Surrogate-model predictions

formula	symmetry	system	theory	remark	result
HfSiO4	I41/amd	first-neighbour pair formed by the Sb-on-Hf substitution and one Na atom in an interstitial position	surrogate HSE06	shallow levels aren't counted	depth of the +2/0 level below the CBM 3.48 eV
GaAs	F-43m	Mn atom at an interstitial site in the 0 charge state, zinc-blende	ML-estimated r2SCAN	-	activation energy for migration 0.42 eV
3C-SiC	F-43m	one Au atom in place of a host Si atom in the first coordination shell of a single Na interstitial	ML-estimated HSE06	-	binding energy (positive if they attract) (Au_Si(-2) + Na_i(+1) + e⁻ → Au_Si–Na_i(-2)) 1.58 eV
CaF2	-	Au interstitial carrying total charge +3, fluorite-type	estimated r2SCAN	-	migration enthalpy 2.14 eV
m-ZrO2	-	Cl_O-C_i pair	estimated HSE06	shallow levels aren't counted	E_C − ε(-1/-2) 0.14 eV
TiO2	-	interstitial Mo atoms in the +3 charge state, anatase	surrogate r2SCAN	-	migration barrier 1.56 eV
ZnTe	F-43m	Cu on Zn's site next to Ge on Zn's site	estimated HSE06	shallow levels aren't counted	transition level above valence band (+1/-1) 1.15 eV
Si-I	-	interstitial Cr directly beside an interstitial Mn atom	surrogate HSE06	-	pair binding energy for a Fermi level at mid-gap 0.55 eV
hexagonal La2O3	-	Si_O-H_i pair	ML-estimated HSE06	shallow levels aren't counted	-1/-3 ionization level above the VBM 4.09 eV
germanium	-	Re_Ge + V_Ge complex, q = -2	surrogate r2SCAN	-	energy barrier for diffusion (excluding formation) 1.46 eV
Y3Al5O12	Ia-3d	C_O bound to a nearest-neighbour O vacancy [0], garnet	estimated HSE06	-	migration barrier 1.83 eV
YF3	Pnma	0 state of S on interstitial sites, orthorhombic	ML-estimated HSE06	-	long-range migration barrier 0.68 eV
zinc-blende AlAs	F-43m	missing As atom paired with a vacant As site	ML-estimated HSE06	shallow levels aren't counted	ε(0/-2) above the valence band maximum 1.58 eV
cuprite cuprous oxide	-	nitrogen in an interstitial position next to vanadium in an interstitial position	ML-predicted HSE06 hybrid DFT	-	binding energy (positive if they attract) (Fermi level at the valence band's top) 0.51 eV
monoclinic HfO2	-	Ti occupying one Hf site paired with one Co atom in an interstitial position at nearest-neighbour distance	estimated HSE06	shallow levels aren't counted	E(0/-1) − E_VBM 4.31 eV
HfZrO4	Pc	Re_Zr-Fe_i complex, an ordered alloy	estimated HSE06	-	binding energy associated with Re_Zr(+3) + Fe_i(+3) → Re_Zr–Fe_i(+6) -1.02 eV